ML-r2SCAN with HSE06 band edges gives Al on In's site in Ag2InAlPo4 (I-4) (in the growth that favours it most) (remark: further charges may be stable) a formation energy with the Fermi level at midgap of -0.01 eV.

an ML model of the study of a defect (r2SCAN+rVV10, against HSE06's band edges) predicts that sodium at an interstitial site (Naᵢ) in PbS (lead monosulfide) (Fm3̄m) (remark: further charges may be stable) has a defect formation enthalpy at mid-gap EF under the growth conditions most favourable to the defect of 1.10 eV.

an ML model of the study of a defect (r2SCAN, against HSE06's band edges, with one trapped carrier's self-interaction removed) predicts that a magnesium atom occupying an aluminum lattice site (MgAl) in AlPO₄ (aluminium orthophosphate) (I4₁/amd) (remark: further charges may be stable) has a defect formation enthalpy at mid-gap EF under the growth conditions most favourable to the defect of -0.80 eV.

ML-r2SCAN with HSE06 band edges gives a zinc atom occupying a strontium lattice site (ZnSr) in Ba₂SrFeN₃ (P3̄) (at the chemical potential limit most favorable to the defect) (remark: further charges may be stable) a formation energy with the Fermi level at midgap of 1.78 eV.

ML-r2SCAN with HSE06 band edges gives a tellurium vacancy (VTe) in TeSeO₅ (P1̄) (at the chemical potential limit most favorable to the defect) (remark: further charges may be stable) a formation energy with the Fermi level at midgap of 4.18 eV.

ML-r2SCAN+rVV10 with HSE06 band edges gives a tellurium antisite on the magnesium site (TeMg) in Mg₆Ag₂Te₃S₄ (Cm) (at the chemical potential limit most favorable to the defect) (remark: further charges may be stable) a formation energy with the Fermi level at midgap of 1.86 eV.

ML-r2SCAN with HSE06 band edges gives a titanium atom occupying a niobium lattice site (TiNb) in beta-bismuth orthoniobate (at the chemical potential limit most favorable to the defect) (remark: further charges may be stable) a formation energy with the Fermi level at midgap of -0.46 eV.

ML-r2SCAN with HSE06 band edges gives interstitial Al in FeN (P63mc) (in the growth that favours it most) (remark: further charges may be stable) a formation energy with the Fermi level at midgap of 3.38 eV.

an ML model of the study of a defect (r2SCAN, against HSE06's band edges) predicts that At on Te's site in BeTe (F-43m) (remark: further charges may be stable) has a defect formation enthalpy at mid-gap EF under the growth conditions most favourable to the defect of 1.43 eV.

ML-r2SCAN+rVV10 with HSE06 band edges predicts that As vacancy in Sr2AlSiAs (P21/m) (in the growth that favours it most) (remark: further charges may be stable) has a formation energy with the Fermi level at midgap of 0.50 eV.

ML-r2SCAN with HSE06 band edges gives a silicon vacancy (VSi) in Mg₃Al₃NbSi₂O₁₄ (P321) (at the chemical potential limit most favorable to the defect) (remark: further charges may be stable) a formation energy with the Fermi level at midgap of 5.94 eV.

ML-r2SCAN with HSE06 band edges gives a nitrogen antisite on the silicon site (NSi) in MgSiN₂ (magnesium silicon nitride) (Pna2₁) (at the chemical potential limit most favorable to the defect) (remark: further charges may be stable) a formation energy with the Fermi level at midgap of 8.52 eV.

ML-r2SCAN with HSE06 band edges gives hydrogen at an interstitial site (Hᵢ) in CaGa₂O₄ (monocalcium gallate) (Pna2₁) (at the chemical potential limit most favorable to the defect) (remark: further charges may be stable) a formation energy with the Fermi level at midgap of 0.11 eV.

ML-r2SCAN+rVV10 with HSE06 band edges gives an arsenic atom occupying a selenium lattice site (AsSe) in GaSe (gallium monoselenide) (P6₃/mmc) (at the chemical potential limit most favorable to the defect) (remark: further charges may be stable) a formation energy with the Fermi level at midgap of 0.47 eV.

ML-r2SCAN+rVV10 with HSE06 band edges predicts that a vanadium atom occupying a cadmium lattice site in Ag₂CdSiSe₃S (Cm) (at the chemical potential limit most favorable to the defect) (remark: further charges may be stable) has a formation energy with the Fermi level at midgap of 1.12 eV.

ML-r2SCAN with HSE06 band edges gives a vanadium atom occupying a hafnium lattice site in ordered Hf₀.₂₅Zr₀.₇₅O₂ (I4̄2m) (at the chemical potential limit most favorable to the defect) (remark: further charges may be stable) a formation energy with the Fermi level at midgap of 0.69 eV.